Cu2GeSe3 (copper germanium selenide) (space group No. 44), neutral missing Cu atom, Cu-rich by ML-DFT (r2SCAN) => E_f 0.26 eV
MgCdSi2P4 (space group I-4), In on Cd's site by ML-r²SCAN with HSE06 band edges (remark: further charges may be stable) => (0/+) CTL above the VBM 2.12 eV
TiAl12Ga3Si11 (space group No. 25) by ML-DFT (r2SCAN) => electrical resistivity at 300 K 35.0 uOhm cm
CdInPTe (space group R3m), Fe on In's site by an ML model of the study of a defect (r²SCAN+rVV10, against HSE06's band edges) (remark: further charges may be stable) => energy of formation of the defect with the Fermi energy at the gap centre, in the growth limit that favours it 1.44 eV
SrBr2(001)/ZnSe(100) interface, lattice match 2 by ML-r²SCAN+rVV10 (remark: this method failed a lab check) => work of separation 0.52 J/m²
(011)-oriented FeMn(PO4)2 surface (space group No. 11), from the bulk band edges by ML-DFT (r2SCAN) => ionization potential 8.20 eV
amorphous Si–La–Ti–O (20.2 at.% Si, 9.4 at.% La, 5.2 at.% Ti and 65.1 at.% O) by ML-DFT (r2SCAN) (remark: a learned potential made the glass) => εs 10.9
amorphous Ti–Al–Hf–O (18.5 at.% Ti, 9.8 at.% Al, 6.6 at.% Hf and 65 at.% O) by ML-DFT (r2SCAN) (remark: a learned potential made the glass) => εs 20.4
Ca3Al2Ga4Te8Se4 (space group P1) by ML-r²SCAN and r²SCAN+rVV10 => ε∞ 6.94
(011)-oriented SnMoO3 surface (space group No. 14), from the bulk band edges by ML-r²SCAN+U => ionization potential 4.90 eV
α-hafnium tungstate, Ce dopant on a Hf site by ML-hybrid DFT (HSE06) (remark: further charges may be stable) => (-/0) CTL above the VBM 3.60 eV
(100)-oriented Li7Sb surface (space group No. 225) by ML-DFT (r2SCAN) => surface energy σ 0.52 J/m²